Machine-learned estimates follow: all values approximate what the named method would give, and none is a calculation or measurement. Some random noise has been added.

The segregation energy per dopant atom that surrogate r2SCAN meta-GGA assigns to substitutional Se at the interface between TaRh$_{3}$ and SiGe(100) (remark: an idealized interface) is -1.5 eV.
For Li on Ge's site next to interstitial O in diamond-cubic Ge (Fd-3m), the binding energy (positive if they attract) (between neutral defects) at the surrogate HSE06 hybrid DFT level of theory is 1.3 eV.
Using surrogate r²SCAN+rVV10, we find that the work of separation after relaxation for MgGa$_{2}$O$_{4}$(001) (spinel type) coated with Rh(001), with 5.8e14 Al atoms per square centimetre at the boundary (remark: this method failed a lab check: a work of adhesion's change between two substrates) is about 2.1 J/m^2.
The predicted binding energy E$_b$ for neutral pair from neutral constituents (positive if bound) for a Cr–Ag defect pair (Cr$_{\mathrm{Si}}$–Ag$_{\mathrm{i}}$) in zinc-blende Si$_{0.5}$Ge$_{0.5}$ (compositionally ordered alloy), using surrogate HSE06 hybrid DFT, is 2.98 eV.
For the Au interstitial adjacent to the S interstitial in 3C-silicon carbide (F-43m), we find the surrogate HSE06 hybrid DFT binding energy (positive if they attract) (between neutral defects) to be 1.67 eV.
For the relaxed work of separation (cost per unit area of detaching the film, with the impurity on the more favourable face) for Cu(111) on Ti-ended TiB$_{2}$(0001) (aluminium diboride type) with 1/2 ML of B between them (remark: not checked against measurements), the surrogate r2SCAN meta-GGA value is 3.6 J/m^2.
Next is the Sn(100)-on-ZrN(110) (rock salt type) interface carrying H impurities at 1.0e15 cm⁻² (remark: not checked against measurements), where surrogate r2SCAN meta-GGA puts the relaxed work of separation (cost per unit area of detaching the film, with the impurity on the more favourable face) at 0.37 J/m^2.
Estimated capture energy (drop in energy on adding one neutral interstitial to the neutral cluster) for germanium (Ge) containing an extra Mo atom between lattice sites attached to the Ga3V cluster (surrogate HSE06 hybrid DFT): 2.4 eV.
Property: capture energy (drop in energy on adding one neutral interstitial to the neutral cluster); system: a complex of one vacancy and four Te on adjoining lattice sites in diamond cubic silicon (Fd-3m) with an extra Ti atom between lattice sites attached; surrogate HSE06 hybrid DFT value: 0.16 eV.
The capture energy (drop in energy on adding one neutral interstitial to the neutral cluster) for interstitial Li held at the S2V complex in diamond cubic Si, according to surrogate HSE06 hybrid DFT, is 1.8 eV.
Here the pair dissociation energy (energy needed to split the neutral pair into isolated neutral defects) for the 1NN complex of the Sn-on-Te substitution with a single Ni atom replacing Te in 1L MoTe$_{2}$ is given by surrogate HSE06 hybrid DFT as 1.2 eV.
The association energy (neutral pair from neutral constituents, energy released on pairing) that surrogate HSE06 hybrid DFT assigns to a pair made of substitutional germanium on the silicon site and substitutional selenium on the oxygen site in zircon-type ZrSiO4 is about 0.5 eV.
Estimated interfacial segregation energy (energy at the preferred interface site, taking the semiconductor interior as zero) for an interstitial Al atom placed at the Y$_{5}$Ge$_{3}$-on-Si(100) interface (remark: an idealized interface) (surrogate r2SCAN meta-GGA): -2.0 eV.
